Calculated results with some random noise added

Calculations on Al on Hf's site next to S on O's site in monoclinic HfO2 with approximate HSE06 (remark: Al_Hf–S_O(+7) has rearranged away from the named sites; the host may rearrange around Al_Hf–S_O(+7); Al_Hf–S_O(+7) may not be converged; the host may rearrange around Al_Hf(+1); the host may rearrange around S_O(+6); S_O(+6) may not be converged; a level of Al_Hf–S_O may be missing) yield an energy released by the reaction Al_Hf(+1) + S_O(+6) → Al_Hf–S_O(+7) of 3.95 eV.
With approximate HSE06, we obtain for a nearest-neighbor pair of interstitial Li and C at an As site in zinc-blende GaAs a fixed-charge binding energy (q = 0) of 0.03 eV.
With approximate HSE06, we obtain for C on N's site next to Ca on Al's site in wurtzite AlN a fixed-charge binding energy for C_N(0) + Ca_Al(-1) → C_N–Ca_Al(-1) of 0.62 eV.
Calculations on a Pt_Si substitution next to Te at a Si site in diamond cubic Si with approximate HSE06 yield a binding energy for all-neutral constituents of 1.69 eV.
With approximate HSE06, we obtain for a F atom at an interstitial site beside a B_Si substitution in 4H-SiC [P63mc] (remark: B_Si–F_i can rearrange into a lower defect) a pair binding energy (B_Si(-1) + F_i(+1) → B_Si–F_i(0)) of 1.95 eV.
With approximate HSE06, we obtain for one Sr atom in place of a host Zr atom in the first coordination shell of the Al_Zr substitutional defect in monoclinic ZrO2 [P21/c] (remark: the host may rearrange around Al_Zr–Sr_Zr(0); the host may rearrange around Sr_Zr(0)) a binding energy in the neutral charge state of 1.1 eV.